SrNO2(PO4) in P21/c by ML-r2SCAN meta-GGA -> predicted V(dE_g/dV) -0.13 eV